| formula | space group | theory | m*_DOS,h [m₀] |
|---|---|---|---|
| orthorhombic Cr2TeO6 | P21212, #18 | ML-r2SCAN+U | 8 |
| C18H16P6 | P21/c | ML-r2SCAN+rVV10 | 7 |
| cubic barium magnesium potassium selenide (Ba3Mg5K2Se11) | F-43m, #216 | ML-DFT-r2SCAN | 5 |
| monoclinic lanthanum zinc nickel sulfide (La2ZnNiS6) | P21/c, #14 | ML-r2SCAN+rVV10 | 1.8 |
| triclinic C38H30Bi2O2 | P-1, #2 | ML-r2SCAN+rVV10 | 7 |
| rhombohedral YbCu(RuO3)2Br | R-3, #148 | ML-DFT-r2SCAN | 6 |
| K2SnO3 | P-3 | ML-DFT-r2SCAN | 18 |
| trigonal gallium niobium molybdenum oxide (GaNbMoO7) | P-3, #147 | ML-r2SCAN+rVV10 | 11 |
| triclinic C16H12Sn3NO3 | P-1, #2 | ML-r2SCAN+rVV10 | 6 |
| triclinic C12Rb10ClN3O2Mo | P-1, #2 | ML-r2SCAN+rVV10 | 12 |
| MnSi16H32N6O18 | P21/c | ML-r2SCAN+rVV10 | 11 |
| trigonal Ag6Mo2O7IF3 | P321, #150 | ML-DFT-r2SCAN | 4 |
| tetragonal Sr2Mg31CuPbO36 | P-421m, #113 | ML-DFT-r2SCAN | 8 |
| monoclinic barium strontium calcium sulfide (Ba3Sr2CaS6) | C2/m, #12 | ML-r2SCAN+rVV10 | 1.6 |
| monoclinic PrB2O4Cl | P21, #4 | ML-r2SCAN+rVV10 | 6 |
| monoclinic K2H4TeO6 | C2/c, #15 | ML-r2SCAN+rVV10 | 19 |
| triclinic indium titanium oxide (In2Ti4O9) | P-1, #2 | ML-r2SCAN+rVV10 | 2.8 |
| tetragonal CsRbBe5Fe2H16 | P4/nmm, #129 | ML-DFT-r2SCAN | 22 |
| triclinic potassium lithium zirconium oxide (KLiZrO3) | P-1, #2 | ML-DFT-r2SCAN | 9 |
| monoclinic cesium calcium rhenium oxide (CsCa2ReO6) | P21/c, #14 | ML-DFT-r2SCAN | 10 |
| rhombohedral lithium sodium tin fluoride (LiNaSn2F6) | R3, #146 | ML-DFT-r2SCAN | 8 |
| C16H14N4O4 | P-1 | ML-r2SCAN+rVV10 | 9 |
| rhombohedral yttrium(III) selenate | R-3c, #167 | ML-DFT-r2SCAN | 13 |
| triclinic TiGe4O10 | P-1, #2 | ML-DFT-r2SCAN | 1.8 |